According to ML-r2SCAN+rVV10, amorphous Hf0.82Pb0.11Si0.07O1.89 (remark: a learned potential made the glass) has a Young's modulus of 122 GPa.

At the ML-r2SCAN+rVV10 level, amorphous Zr0.34Hf0.3Nb0.18Ta0.18O2.18 (remark: a learned potential made the glass) shows a Young's modulus of 119 GPa.

According to ML-r2SCAN+rVV10, amorphous Hf62Si29Mg9 oxide (remark: a learned potential made the glass) has a Young's modulus of 119 GPa.

According to ML-r2SCAN+rVV10, amorphous C0.76B0.24 (3.440 g/cc) (remark: a learned potential made the glass) has a Young's modulus of 723 GPa.

According to ML-r2SCAN+rVV10, amorphous Sb0.71Se0.22Ge0.07 (remark: a learned potential made the glass) has a Young's modulus of 29.5 GPa.

At the ML-r2SCAN+rVV10 level, amorphous Sb0.85In0.12Te0.03 (remark: a learned potential made the glass) shows a Young's modulus of 34.2 GPa.

At the ML-r2SCAN+rVV10 level, amorphous Al76Ca16Ge8 oxide (remark: a learned potential made the glass) shows a Young's modulus of 124 GPa.

According to ML-r2SCAN+rVV10, amorphous Hf62Ti29Nb9 oxide (remark: a learned potential made the glass) has a Young's modulus of 137 GPa.

At the ML-r²SCAN level, amorphous P75B14C6Co5 (remark: a learned potential made the glass; the modulus is about 15% above a fully relaxed glass's) shows a Young's modulus of 77 GPa.

At the ML-r2SCAN+rVV10 level, amorphous Sn80Te14Ag6 oxide (remark: a learned potential made the glass) shows a Young's modulus of 107 GPa.

According to ML-r2SCAN+rVV10, amorphous Te0.4Ag0.32Si0.2Bi0.08 (remark: a learned potential made the glass) has a Young's modulus of 35.5 GPa.

At the ML-r²SCAN level, Ti0.53Al0.25W0.22 glass (remark: a learned potential made the glass; the modulus is about 15% above a fully relaxed glass's) shows a Young's modulus of 129 GPa.

At the ML-r2SCAN+rVV10 level, amorphous Si0.5La0.5O1.75 (remark: a learned potential made the glass) shows a Young's modulus of 77 GPa.

At the ML-r2SCAN+rVV10 level, amorphous Te0.45La0.37S0.18 (remark: a learned potential made the glass) shows a Young's modulus of 39.7 GPa.

At the ML-r2SCAN+rVV10 level, amorphous ZnInSnOx (Zn:In:Sn = 76:15:9) (remark: a learned potential made the glass) shows a Young's modulus of 100 GPa.

At the ML-r²SCAN level, B0.39Co0.27Ta0.19Zr0.15 glass (remark: a learned potential made the glass; the modulus is about 15% above a fully relaxed glass's) shows a Young's modulus of 212 GPa.

At the ML-r2SCAN+rVV10 level, amorphous Si-N (23 at.% N, balance Si, 3.218 g/cc) (remark: a learned potential made the glass) shows a Young's modulus of 215 GPa.

At the ML-r2SCAN+rVV10 level, amorphous Si0.49Li0.37Al0.14O1.38 (remark: a learned potential made the glass) shows a Young's modulus of 73 GPa.

At the ML-r2SCAN+rVV10 level, amorphous Ba0.65La0.35O1.18 (remark: a learned potential made the glass) shows a Young's modulus of 44.1 GPa.

According to ML-r2SCAN+rVV10, amorphous silicon phosphorus oxynitride (P/(Si+P) = 0.26, N/(N+O) = 0.07) (remark: a learned potential made the glass) has a Young's modulus of 71 GPa.

At the ML-r2SCAN+rVV10 level, amorphous Si0.49Zr0.28Al0.23O1.89 (remark: a learned potential made the glass) shows a Young's modulus of 88 GPa.

At the ML-r2SCAN+rVV10 level, amorphous As0.41Si0.31S0.2Te0.08 (remark: a learned potential made the glass) shows a Young's modulus of 31.5 GPa.

At the ML-r2SCAN+rVV10 level, amorphous Hf40Si38Mo22 oxide (remark: a learned potential made the glass) shows a Young's modulus of 76 GPa.

At the ML-r2SCAN+rVV10 level, amorphous Ta71B25P4 oxide (remark: a learned potential made the glass) shows a Young's modulus of 79 GPa.

According to ML-r2SCAN+rVV10, amorphous Si0.62Te0.2Ge0.12As0.06 (remark: a learned potential made the glass) has a Young's modulus of 63 GPa.

According to ML-r2SCAN+rVV10, amorphous Mo41H39Al20 at 2.326 g/cm³ (remark: a learned potential made the glass) has a Young's modulus of 178 GPa.

At the ML-r2SCAN+rVV10 level, amorphous Sn58In28Hf14 oxide (remark: a learned potential made the glass) shows a Young's modulus of 126 GPa.

According to ML-r2SCAN+rVV10, amorphous Ge60Se24S16 (remark: a learned potential made the glass) has a Young's modulus of 44.2 GPa.

According to ML-r2SCAN+rVV10, amorphous silicon-boron-hydrogen (20 at.% Si, 29 at.% B and 51 at.% H, 1.751 g/cc) (remark: a learned potential made the glass) has a Young's modulus of 63 GPa.

At the ML-r2SCAN+rVV10 level, amorphous S0.44As0.32Te0.24 (remark: a learned potential made the glass) shows a Young's modulus of 16.3 GPa.

According to ML-r²SCAN, Co0.62Zr0.25B0.13 glass (remark: a learned potential made the glass; the modulus is about 15% above a fully relaxed glass's) has a Young's modulus of 135 GPa.

According to ML-r2SCAN+rVV10, a-SiO2-Y2O3-Al2O3-PbO (17.5 mol% PbO, 15.6 mol% Y2O3 and 9.4 mol% Al2O3, balance SiO2) (remark: a learned potential made the glass) has a Young's modulus of 75 GPa.